Calculated results with some random noise added

When C replacing O next to N replacing O in m-HfO2 is calculated with approximate HSE06 (remark: a level of C_O–N_O may be missing), the association energy (> 0 is attractive) for C_O′′ + N_O′ -> (C_O–N_O)′′′ is -0.52 eV.
When diffusion of Si-site Ga via Si vacancies in 3C-SiC (-2 charge state, unpaired electrons: 3) is calculated with approximate r2SCAN (remark: The lowest form has the vacancy as far from the guest as the definition allows, so they may repel, and be kept together only by the definition; If the spin changes on the way, to 1 unpaired electrons, the barrier in r2SCAN could be as low as 3.69 eV; If the spin changes on the way, to 1 unpaired electrons, the barrier in HSE06 could be as low as 3.60 eV), the migration barrier for 3D percolation is 4.11 eV.